Estimates, from a fitted model

ML-estimated band gap [eV]
Cs0.3K0.7Br, 6.92
Mg0.85Na0.15Ti2O5, 3.47
Cs3Gd2Cl9, 5.88
Mn4P2Cl3, 2.05
MgB2S4, 3.74
La0.05Bi1.95Se3, 0.42
ZnSnHgSe4 [#43], 1.37
Ge0.1Si0.9S, 1.91
Lu0.2Er0.8VO4, 3.69
Rb2Cu2TiSe4, 1.80
In2Ni9As6S2O31, 3.66
As2S2.4O0.6, 2.44
ZrS1.36Se0.64, 1.51
Cs3LaAl3F15, 9.85
Sm2CuO3.94H0.06, 1.79
KGdSe2, 3.10
Lu0.3Yb0.7PO4 [I41/amd], 4.42
AgYO2 [#166], 3.72
KSb0.03Y0.97GeS4, 3.04
In0.78Ga0.22As0.8P0.2, 0.82
Ba0.75Sr0.25LiCl3, 7.88
In8S6.34Te8.66, 1.22
Sn4.8Ge1.2Te10Sr, 0.33
K2SeI6, 1.32